Estimates, from a fitted model

# ML-estimated average atomic volume [Å³]; ML-estimated formation enthalpy [eV/atom]; ML-estimated polycrystalline Young's modulus [GPa]
CsCu(BrO2)3 = 18.7 -0.50 27.5
CeZn13 (Fm-3c) = 16.1 -0.20 136
MnFe6SiGa5Rh = 13.1 -0.31 174
Cu₆H₆SeS₄ = 13.9 -0.21 49.8
DyTlW2O9 = 13.3 -2.34 109
Hg₆P₄PbBr₆ = 27 -0.44 29.7
barium sodium oxide (BaNa₆O₄) (Pnna) = 15.8 -1.72 71
K₃Ta₂As₂O₁₃ = 15.8 -2.30 89